* Sc in Au at 850 K: ML-r²SCAN GB segregation free energy -0.14 eV
* Al(Re) alloy at 450 K: ML-r²SCAN GB segregation free energy -0.30 eV
* Au(Ba) alloy at 850 K: ML-r²SCAN GB segregation free energy -1.58 eV
* Cu(I) alloy at 750 K: ML-r²SCAN GB segregation free energy -1.27 eV